Values estimated by a neural network

DyAl2C2 in P-3m1, no. 164 by ML-DFT (r2SCAN) → G 131 GPa
KYZnTe3 in Cmcm, no. 63 by ML-r²SCAN+rVV10 → G 13.9 GPa
MnNi3B4Te4 in P-6m2, no. 187 by ML-DFT (r2SCAN) → G 24.2 GPa
CaFe4Co2B2 in P4_2/mcm, no. 132 by ML-DFT (r2SCAN) → G 70 GPa
LiY3PuTe3 in I-4m2 by ML-DFT (r2SCAN) → G 31.7 GPa
SrNiSn3 in Cmmm, no. 65 by ML-DFT (r2SCAN) → G 36.9 GPa
Fe2SnV12S24 in Imm2 by ML-DFT (r2SCAN) → G 40.9 GPa
Li2GdScNb20O32 in P1, no. 1 by ML-DFT (r2SCAN) → G 60 GPa
Ac2Pd5Au in P4/mmm by ML-DFT (r2SCAN) → G 36.2 GPa
CaTb8Ge2Sb14Au7 in C2/m by ML-DFT (r2SCAN) → G 35.0 GPa
ScTaRhAu in F-43m by ML-DFT (PBEsol) → G 33.3 GPa
Ba6Pt2N in P2_1/c, no. 14 by ML-DFT (r2SCAN) → G 9.0 GPa